Neural-network predictions for materials that may not exist (not simulated directly)

We ran ML-DFT (r2SCAN) on Ni$_3$Pd$_{13}$Te$_2$ (C2/m) and found that its predicted band gap is 0.00 eV. We ran ML-r2SCAN+rVV10 with HSE06 band edges on BiOCl monolayer on a Re (10$\bar{1}$0) electrode (remark: this method failed a lab check) and found that its n-type Schottky barrier height is -0.33 eV. When As$_2$Ir$_2$La (I4/mmm) is calculated with ML-r2SCAN+rVV10, the formation energy from the elements is -0.77 eV/atom. When a (310) slab of AgAlSc$_4$Si$_4$ (P4/m) is calculated with an ML model of the study of adsorption in HSE06 (starting from r2SCAN's structures), the HSE06 ΔE$_{ads}$(O) is -2.44 eV. When a neutral Sn vacancy in La2Pd2Sn (P-3m1) (Sn-rich) is calculated with ML-DFT (r2SCAN), the formation energy is 2.55 eV. We ran ML-DFT (r2SCAN) on Al$_3$Mo$_4$N$_3$Nd$_2$ (P4$_2$/mcm) and found that its unscreened plasma frequency is 2.66 eV. We ran ML-DFT (r2SCAN) on Ca$_{10}$Co$_2$Ga$_3$In (Cm) and found that its predicted band gap is 0.00 eV. We ran ML-r2SCAN with hybrid band edges on an a-Ca$_2$Sc$_2$O$_5$/SiGe$_3$ stack (remark: a learned potential made the glass; this method failed a lab check) and found that its conduction band offset (CBO, Ca$_2$Sc$_2$O$_5$ relative to SiGe$_3$) is 2.29 eV. When a-Se$_{0.64}$Ge$_{0.23}$Sb$_{0.13}$ is calculated with ML-DFT (r2SCAN) (remark: a learned potential made the glass), the zero-frequency dielectric constant is 11.9. When ordered Hg$_{0.25}$Cd$_{0.75}$Se (P$\bar{4}$m2) is calculated with ML-r2SCAN+rVV10, averaged at 300 K, the average hole effective mass is 0.73 m₀. When a (110) slab of AgAuLa$_4$O$_8$ (Cmmm) is calculated with ML-DFT (r2SCAN), the surface energy σ is 0.90 J/m^2. When the Li$_\text{i}$ defect in ordered Ga$_{1.75}$Al$_{0.25}$O$_3$ (P$\bar{1}$) is calculated with an ML model of the study of a defect (r2SCAN, against HSE06's band edges) (remark: further charges may be stable), the defect formation energy at mid-gap under the most favorable growth conditions is 0.47 eV. When BaBe$_3$H$_2$O$_{10}$V$_2$ (R$\bar{3}$m) is calculated with ML-DFT (r2SCAN), the predicted band gap is 3.80 eV. When C$_4$O$_4$Ru (Ibam) is calculated with ML-r2SCAN+rVV10, the m$_h$* is 2.90 m₀. We ran ML-r2SCAN+D4 on Zr2SnO6 (P63/mmc) and found that its formation energy from the elements is -2.93 eV/atom. When a WRh$_3$/Si (110) stack, with segregated Bi is calculated with ML-r2SCAN with HSE06 band edges (remark: this method failed a lab check), the n-type Schottky barrier height is 0.55 eV.